| Compound | Symmetry | System | Functional | Remark | Result |
|---|---|---|---|---|---|
| HClO3 | #19 | neutral chlorine-site vacancy (V_Cl), Cl-rich | ML-r2SCAN+rVV10 | - | formation energy 2.2 eV |
| ordered KTa0.5Nb0.5O3 | #195 | - | ML-r²SCAN | - | mean κ_lat at 300 K with no phonon–isotope scattering (r2SCAN phonon BTE) 1.4 W m-1 K-1 |
| I4O3 | #11 | - | ML-r2SCAN+rVV10 | without LO-TO splitting | ω_max(Γ) 634 cm⁻¹ |
| K2LaAt5Cl | #107 | - | ML-r2SCAN+U | - | m_h 1.2 mₑ |
| Sn2Se3 | #11 | (001) surface plane | ML-r2SCAN+rVV10 | - | E_vac − E_F 5.1 eV |
| CsGaMo2O8 | #164 | titanium-on-gallium substitution (Ti_Ga), in the growth that favours it most | ML-r2SCAN with HSE06 band edges | further charges may be stable | midgap formation energy -0.2 eV |
| glassy Al-O-N (N/(N+O) = 0.54) | - | - | ML-r²SCAN | a learned potential made the glass | ε_s 10 |
| ZnGeN2(010) [Pna2_1] on top of AgSbF6(110) [Ia-3] | - | - | ML-r2SCAN+rVV10 | this method failed a lab check | ideal work of separation 1.0 J/m2 |
| Pt2Si(112) [I4/mmm] on top of Ru(0001) [P6_3/mmc] | - | - | ML-r2SCAN+rVV10 | this method failed a lab check | ideal work of separation 4.1 J/m2 |
| GaTaO4 | #60 | (101) surface plane, from the bulk band edges | ML-r²SCAN | - | valence band maximum below the vacuum level 7.5 eV |
| MgHg2Se3 | Imm2 | (105) surface | ML-r2SCAN+rVV10 | - | E_surf 0.4 J/m2 |
| Si0.875Ge0.03125Sn0.09375/Si0.25Ge0.75 on Al0.9375Ga0.0625As(110) | - | - | ML-HSE06+SOC | this method failed a lab check | valence band offset ΔE_v (positive if lower in the second layer) -0.3 eV |
| NiTeO3 | P3 | - | ML-r2SCAN+U | - | enthalpy of formation -1.2 eV per atom |
| Fe(110) on a MgO(110) (rock salt type) substrate | - | - | ML-r2SCAN+rVV10 with HSE06 band edges | - | electron injection barrier 2.8 eV |
| La4Sb2AsS | #10 | - | ML-r2SCAN+rVV10 | - | bulk modulus K 67 GPa |
| HgAlSiAs3 | #4 | (010) surface plane | ML-r²SCAN | - | E_surf 0.5 J/m2 |
| Cs3TlSe3 | #12 | (101) surface plane, from the bulk band edges | ML-HSE | - | valence band maximum below the vacuum level 4.2 eV |
| In0.6875Ga0.3125As/In0.5625Ga0.4375As on InP(001) | - | - | ML-HSE06+SOC | this method failed a lab check | conduction band offset ΔE_c (positive if lower in the first layer) 0.1 eV |
| Zn8Se3S5 | I-43m | at 300 K | ML-r2SCAN+rVV10 | - | κ_L (isotopically pure) 18 W m-1 K-1 |
| Na2PdH2F8 | C2/m | - | ML-r²SCAN | - | enthalpy of formation -2.1 eV per atom |
| Ni3Pb deposited on a-ZrO2 | - | - | ML-r²SCAN | a learned potential made the glass | unrelaxed work of adhesion 0.5 J/m2 |
| Au(111) on a Li3PO4(010) (lithiophosphate type) substrate | - | - | ML-r2SCAN+rVV10 with HSE06 band edges | - | electron injection barrier 5.2 eV |
| a-Nb0.6Al0.4O2.1/4H-SiC stack | - | - | ML-r2SCAN with hybrid band edges | a learned potential made the glass; this method failed a lab check | conduction band offset ΔE_c (positive if lower in the semiconductor) 0.0 eV |
| BaHfN2(001) [P4/nmm] on top of GaN(100) [F-43m], coincidence cell 2 | - | - | ML-r2SCAN+rVV10 | this method failed a lab check | ideal work of separation 2.3 J/m2 |